Predictions of a model fitted to DFT for known or invented materials (not first-principles results)

[ML-r2SCAN] amorphous Ge34P9S42Se15 (remark: a learned potential made the glass): static relative permittivity ε_r = 10
[ML-HSE06+SOC] Zn0.0625Cd0.9375Te/InAs on Hg0.6875Cd0.3125Se(001) (remark: this method failed a lab check): E_c(InAs) - E_c(Zn0.0625Cd0.9375Te) = -1.1 eV
[ML-r²SCAN with HSE06 band edges] AlGaAs2 (I-42d), Ba-for-Al substitution (remark: further charges may be stable): E(+/0) - E_VBM = 0.3 eV
[ML-r²SCAN+rVV10] bilayer BaP2Se4 (remark: this method failed a lab check): ideal work of separation = 0.28 J m-2
[ML-r2SCAN] LiCa2Mg2AlN4 (P-1): effective mass of a hole (m*_h) = 1.6 m0
[ML-r²SCAN+rVV10] KF(100)/Ca2SnO4(010) interface, coincidence cell 2 (remark: this method failed a lab check): work of separation W_sep = 0.8 J m-2
[ML-r2SCAN] U2KSe6 (Immm): shear modulus μ = 24 GPa
[ML-r²SCAN+rVV10] amorphous AlWON (25 at.% Al, 12.3 at.% W, 39.5 at.% O and 23.2 at.% N) (remark: a learned potential made the glass): mass density = 5.2 g cm⁻³
[ML-r2SCAN] amorphous Fe-Co-B (26 at.% Co and 8 at.% B, balance Fe) (remark: a learned potential made the glass; the modulus is about 15% above a fully relaxed glass's): modulus of elasticity = 157 GPa
[ML-r²SCAN+U+rVV10] InCeCaCl6 (P-31c): electron effective mass = 48 m0
[ML-r²SCAN+rVV10] Pm-3m NiAl(110) on I-42d CuGaS2(110) (remark: this method failed a lab check): work of separation W_sep = 1.3 J m-2
[ML-r2SCAN] TiPtO4 (C2), temperature: 300: mean κ_lat at room temperature with no phonon–isotope scattering (r2SCAN phonon BTE) = 14 W/mK